AlCa3P3 in Cmce, point defect Ca_i | ML-HSE06 (remark: further charges may be stable) | donor level (1+/0) above E_v: 1.80 eV
AlH4Li in P2/c, point defect Al_i | ML-r²SCAN with HSE06 band edges (remark: further charges may be stable) | donor level (1+/0) above E_v: 3.86 eV
SnSr2 in Pnma, point defect La_Sr | ML-r²SCAN with HSE06 band edges (remark: further charges may be stable) | donor level (1+/0) above E_v: 0.58 eV
ordered Mg0.75Zn0.25S in P-43m, point defect Fe_Mg | ML-r²SCAN with HSE06 band edges (remark: further charges may be stable) | donor level (1+/0) above E_v: 1.57 eV
Al2As3Ga in Cc, point defect As_Al | ML-HSE06 (remark: further charges may be stable) | donor level (1+/0) above E_v: 1.09 eV
B2BaO7Sb2 in R32, point defect Te_Sb | ML-DD-RSH-CAM (remark: further charges may be stable) | donor level (1+/0) above E_v: 3.77 eV
ordered Hg0.5Cd0.5Te in P3m1, point defect Nd_Hg | ML-HSE06 (remark: further charges may be stable; 4f levels left out) | donor level (1+/0) above E_v: 0.61 eV
AgAs2In3Te2 in P-4m2, point defect Te_In | ML-HSE06 (remark: further charges may be stable) | donor level (1+/0) above E_v: 0.41 eV
HfTiO4 in P2/c, N on Hf's site | ML-r²SCAN with HSE06 band edges (remark: further charges may be stable) | donor level (1+/0) above E_v: 1.61 eV
O2SY2 in P-3m1, point defect Cl_S | ML-HSE06 (remark: further charges may be stable) | donor level (1+/0) above E_v: 3.95 eV
BN in P63/mmc, point defect Si_N | ML-r²SCAN+rVV10 with HSE06 band edges (remark: further charges may be stable) | donor level (1+/0) above E_v: 2.19 eV
C2H4N4 in Cc, point defect N_H | ML-r²SCAN with HSE06 band edges (remark: further charges may be stable) | donor level (1+/0) above E_v: 1.07 eV
anti-bixbyite Mg3P2, point defect Ga_Mg | ML-r²SCAN with HSE06 band edges (remark: further charges may be stable) | donor level (1+/0) above E_v: 2.08 eV
GaNO2Zn2 in Cmc21, point defect C_N | ML-HSE06 (remark: further charges may be stable) | donor level (1+/0) above E_v: 0.72 eV
AgGaO4Zn2 in I-42m, point defect Al_Zn | ML-DD-RSH-CAM (remark: further charges may be stable) | donor level (1+/0) above E_v: 2.57 eV
ordered In0.875Al0.125N in F-43m, point defect N_i | ML-r²SCAN+rVV10 with HSE06 band edges (remark: further charges may be stable) | donor level (1+/0) above E_v: 1.05 eV
cotunnite-type BaH2, point defect V_H | ML-HSE06 (remark: further charges may be stable) | donor level (1+/0) above E_v: 2.79 eV
BaCu2GeS4 in P3121, point defect Co_Cu | ML-r²SCAN with HSE06 band edges (remark: further charges may be stable) | donor level (1+/0) above E_v: 1.09 eV
DyFO in R-3m, point defect Cl_O | ML-HSE06 (remark: further charges may be stable; 4f levels left out) | donor level (1+/0) above E_v: 5.71 eV
N2O2Pt in R-3m, point defect H_i | ML-HSE06 (remark: further charges may be stable) | donor level (1+/0) above E_v: 2.16 eV
In2Se3Zn in R3m, point defect Se_Zn | ML-r²SCAN+rVV10 with HSE06 band edges (remark: further charges may be stable) | donor level (1+/0) above E_v: 0.14 eV
Al4Bi3CuMg2Se13 in Amm2, point defect Cl_Se | ML-HSE06 (remark: further charges may be stable) | donor level (1+/0) above E_v: 1.60 eV
Ba3O9Sc4 in R-3m, point defect Zr_Sc | ML-HSE06 (remark: further charges may be stable) | donor level (1+/0) above E_v: 4.40 eV
Se2Zr in P-3m1, point defect Nb_Zr | ML-HSE06 (remark: further charges may be stable) | donor level (1+/0) above E_v: 0.48 eV